Calculated results with some random noise added

| compound | case | functional | association energy for (H_i-H_i)⁺² formed from H_i⁺¹ + H_i⁺¹ (positive if bound) [eV] |
|---|---|---|---|
| beta-Si3N4 | H_i-H_i associate | approximate HSE06 | -1.04 |